According to ML-DFT-HSE06, an O vacancy defect in SrMo4O8(PO4)2 (I-42m, tetragonal) (remark: further charges may be stable) has an acceptor ionization energy (0/-) of 2.64 eV.
According to ML-r²SCAN+rVV10 with HSE06 band edges, a Zn vacancy defect in ZnGa4As4S (R3m, rhombohedral) (remark: further charges may be stable) has an acceptor ionization energy (0/-) of 0.03 eV.
At the ML-r²SCAN with HSE06 band edges level, a H interstitial in strontium peroxide (Pnma, orthorhombic) (remark: further charges may be stable) shows an acceptor ionization energy (0/-) of 1.30 eV.
According to ML-DD-RSH-CAM, a substitutional Be impurity at the B site in CaAl2O(BO3)2 (R-3c, rhombohedral) (remark: further charges may be stable) has an acceptor ionization energy (0/-) of 3.67 eV.